Compound	Space group	System	Theory	Ionization energy [eV]
NbMo<sub>2</sub>Te<sub>5</sub>I	Pmmn, orthorhombic	(010) face	ML-r2SCAN	4.85
BaYAuSeS<sub>2</sub>	Cmcm, orthorhombic	(110) face	ML-r2SCAN+rVV10	4.70
HfTl<sub>2</sub>Sn<sub>3</sub>H<sub>2</sub>O<sub>12</sub>	Cm, monoclinic	(110) face	ML-r2SCAN	6.92
Ca2ZnAs2	Ibam	(110) surface	ML-r2SCAN	2.98
C<sub>3</sub>H<sub>3</sub>CuN<sub>2</sub>	P2<sub>1</sub>/c, monoclinic	(100) face	ML-r2SCAN+rVV10	4.28
Cd<sub>2</sub>As<sub>2</sub>PI	C2/c, monoclinic	(110) face	ML-r2SCAN+rVV10	5.23
BeCa2N2	C2/m	(20-1) surface	ML-r2SCAN	2.65
Sr<sub>3</sub>Si<sub>4</sub>P<sub>6</sub>	P2<sub>1</sub>/m, monoclinic	(10-1) face	ML-r2SCAN+rVV10	3.15
Rb<sub>4</sub>TeO<sub>5</sub>	P4<sub>2</sub>/mnm, tetragonal	(100) face	ML-r2SCAN	3.12
CdY2Se4	P2221	(120) surface	ML-r2SCAN	5.76
TaTi<sub>4</sub>V<sub>3</sub>Sb<sub>4</sub>O<sub>24</sub>	P-1, triclinic	(-111) face	ML-r2SCAN	6.87
GaPoI	Pnma, orthorhombic	(010) face	ML-r2SCAN+rVV10	5.85